Estimates, from a fitted model

For each compound: ML-estimated lattice constant c [ångströms]; ML-estimated melting temperature [K]; ML-estimated heat of formation [eV/at.]
tetragonal BaEuCrCuO5 [P4/mmm], 8.73 1700 -2.53
hexagonal BBi3WO9 [P6_3], 6.14 1200 -1.84
tetragonal EuFe2As1.3P0.7 [I4/mmm], 11.69 1400 -0.77
hexagonal Eu6Al5V7 [P6_3/mmc], 7.84 1300 -0.15
rhombohedral AgScS2 [R-3m], 14.04 1500 -1.44
Ti2GaSb [P63/mmc], 6.99 1600 -0.60
hexagonal Zr5Au3 [P6_3/mcm], 7.56 1800 -0.49
hexagonal NdAs7O19 [P-6c2], 10.64 1200 -1.68
hexagonal VSe0.12AuS1.88 [P6_3/mmc], 12.05 1400 -0.71
FeNb4Te8 [P63/mmc], 10.84 1400 -0.55
SmCdAg [P-62m], 3.720 1200 -0.35
trigonal Na3LaSb2 [P-3m1], 7.84 1200 -0.79
hexagonal Ru0.1Fe3.131Co0.069Ge [P6_3/mmc], 5.34 1400 -0.11
trigonal CeGeBr [P-3m1], 9.16 1400 -1.47
rhombohedral NdH3(SrO2)3 [R3m], 9.35 1400 -2.58
tetragonal YSn2Pt2 [I4/mmm], 11.45 1700 -0.89
tetragonal Rb0.9K1.1NiO2 [I4/mmm], 12.92 1100 -1.37
tetragonal NaZrFeSn2 [I4/mmm], 12.01 1200 -0.33
Gd0.85Y0.15Cu2As2 [I4/mmm], 9.30 1500 -0.70
rhombohedral SiP5H11NO [R-3], 10.74 400 -0.31
hexagonal LaHoGe3Rh [P6_3/mmc], 6.58 1700 -0.92
tetragonal HoIrSi5 [P4/mmm], 8.34 1600 -0.53
hexagonal Cr2SiN [P6_3/mmc], 10.34 1700 -0.48
tetragonal CuTlH4ClO4 [P4/n], 5.93 680 -0.93
rhombohedral Fe2Si3Se3 [R3], 10.52 1300 -0.36
hexagonal K3Ca3LaN4 [P6_3mc], 10.49 1300 -0.71
Rb1.92Cs0.08BiCl6 [I41/amd], 12.16 860 -1.56
rhombohedral Al2Ba3H6O18V6 [R-3], 16.99 1500 -2.47
tetragonal SrCo1.9Ni0.1As2 [I4/mmm], 12.26 1400 -0.62
rhombohedral P25S21 [R-3c], 9.27 530 -0.20
NaAgMnSb2 [I4/mmm], 16.13 880 -0.22
trigonal K2MoO3 [P-3], 7.28 1200 -1.97